Estimated by a model fitted to DFT

| Formula | Space group | System | Functional | Remark | Result |
|---|---|---|---|---|---|
| ZrO2 | P42/nmc | interstitial Ge diffusion, tetragonal, charge +4 | ML-r2SCAN | - | rate-limiting migration barrier 2.43 eV |
| hexagonal GaN | - | Cl atom occupying a N site next to In replacing a Ga atom | ML-estimated HSE06 | - | binding energy evaluated at the conduction band's bottom 0.25 eV |
| cubic Sc2O3 | Ia-3 | beryllium in place of one scandium atom next to a selenium atom occupying an oxygen site | ML-HSE06 | - | binding energy for all-neutral constituents 2.26 eV |
| ZrSiO4 | I41/amd | diffusing Hf interstitials in the +2 charge state, zircon-type | ML-r2SCAN | - | energy barrier for diffusion (excluding formation) 0.62 eV |
| In2O3 | Ia-3 | hafnium migration by the interstitial mechanism, bixbyite, charge +2 | ML-predicted HSE06 | - | migration barrier 1.91 eV |
| InGaZnO4 | P2/m | Ga occupying one Zn site adjacent to a single Ag atom replacing Ga, an ordered alloy | ML-estimated HSE06 | - | binding energy with pair and constituents neutral 2.6 eV |
| alpha-quartz SiO2 | - | Ca substituting for Si in the first coordination shell of Na substituting for Si | ML-HSE06 | - | association energy for Ca_Si(-2) + Na_Si(-2) → Ca_Si–Na_Si(-4) -1.08 eV |
| h-BN | P63/mmc | complex of substitutional Mo on the B site and N on the B sublattice at nearest-neighbour separation | ML-HSE06 | - | complex binding energy, Mo_B(0) + N_B(0) → Mo_B–N_B(0) 1.43 eV |
| monoclinic HfO2 | - | vacant hafnium site beside a Se_O substitution | surrogate HSE06 | shallow levels aren't counted | transition level above valence band (+2/0) 2.42 eV |
| zinc-blende ZnTe | - | Cl_Te-F_i complex | surrogate HSE06 | - | binding energy evaluated at the conduction band's bottom 0.11 eV |
| alpha-quartz GeO2 | - | Al_Ge-Li_Ge pair | ML-estimated HSE06 | shallow levels aren't counted | transition level for 0/-1 relative to the VBM 2.07 eV |
| bixbyite Y2O3 | - | Nb atom occupying an Y site next to Si at an Y site | ML-estimated HSE06 | - | stabilization energy of the pair in Nb_Y(0) + Si_Y(+1) → Nb_Y–Si_Y(+1) 0.54 eV |